Estimates for ideal, clean interfaces

estimated r2SCAN+rVV10 run on P63/mmc Zr(0001) on P4/mmm MnPt(001) finished: work of separation W_sep = 4.16 J/m²
estimated r2SCAN+rVV10 run on zinc telluride (110)/manganese phosphorus trisulfide (001) finished: work of separation W_sep = 0.2 J/m²
estimated r2SCAN+rVV10 run on Zr₂Ni(211)/indium(001) finished: work of separation W_sep = 2.9 J/m²
estimated r2SCAN+rVV10 run on molybdenum phosphide (0001)/Pt₃Si(101̄) finished: work of separation W_sep = 4.26 J/m²